A fitted model's guesses for real and hypothetical materials (not first-principles results):

When non-crystalline Ni0.43Ga0.29La0.28 is calculated with ML-r²SCAN (remark: a learned potential made the glass), the formation energy is -0.4 eV atom⁻¹.
When a gallium interstitial defect in HfSi2O6 in #176 is calculated with an ML model of the study of a defect (r2SCAN, against HSE06's band edges) (remark: further charges may be stable), the formation energy of the defect with the Fermi level at mid-gap, under growth conditions that favour it is 2.2 eV.
We ran ML-r2SCAN+rVV10 with HSE06 band edges on monolayer hafnium diselenide in contact with platinum(110) (remark: this method failed a lab check) and found that its ΦBn is 0.4 eV.
When indium(101) deposited on sodium chloride (110) (rock salt type) is calculated with ML-r2SCAN+rVV10 with HSE06 band edges, the ΦBn is 2.5 eV.
When KTaO3/SrGeO3 on SrHfO3(001) is calculated with an ML model of a dielectric-dependent hybrid + spin-orbit coupling (remark: this method failed a lab check), the VBO (first layer relative to the second layer) is -0.3 eV.
We ran ML-r²SCAN on TiZnCrCoNiIr in #99 and found that its predicted band gap Eg is 0.0 eV.
When a nitrogen monovacancy in CaSi7N10 in #7 is calculated with ML-HSE06 (remark: further charges may be stable), the acceptor ionization energy (0/-) is 3.4 eV.
We ran ML-r²SCAN on Ba on ZnO(0001) and found that its interfacial energy σ is -2.9 J/m^2.
When non-crystalline W0.51Ir0.42Au0.07 is calculated with ML-r²SCAN (remark: a learned potential made the glass), the mass per unit volume is 16.5 g cm⁻³.
When Ba14AlZnPd9 in #2 is calculated with ML-r2SCAN+rVV10, the predicted band gap Eg is 0.0 eV.
We ran ML-r2SCAN+rVV10 with HSE06 band edges on aluminum(001) deposited on yttrium orthosilicate (001) (X2 oxyorthosilicate type) and found that its ΦBn is 2.5 eV.
We ran ML-HSE06 on Rb6Sn2TeSe3S4 in #2 and found that its predicted band gap Eg is 2.5 eV.
When BeZn3SeS3 in #70 is calculated with ML-r2SCAN+rVV10, the isotopically pure average lattice thermal conductivity at 300 K (r2SCAN, BTE) is 12 W m-1 K-1.
When the SrZr0.75Hf0.25O3/potassium tantalate interface grown on La0.5Bi0.5In0.5Y0.5O3(001) is calculated with an ML model of a dielectric-dependent hybrid + spin-orbit coupling (remark: this method failed a lab check), the VBO (first layer relative to the second layer) is -0.5 eV.
We ran ML-r2SCAN+rVV10 on the neodymium antimonide (100) [Fm-3m]/indium phosphide (110) [F-43m] interface, lattice match 2 (remark: this method failed a lab check) and found that its work of separation is 0.6 J/m^2.
When Al0.78Nb0.22O1.72 glass is calculated with ML-r²SCAN (remark: a learned potential made the glass), the DC dielectric constant is 12.